Q: What does ML-HSE06 + spin-orbit coupling give for the In₀.₆₈₇₅Ga₀.₃₁₂₅As₀.₅P₀.₅/Cd₀.₁₈₇₅Mg₀.₈₁₂₅S₀.₅₆₂₅Se₀.₄₃₇₅ heterojunction on a (110) InP substrate (remark: this method failed a lab check)?
A: The hole barrier from the first layer into the second is 1.6 eV.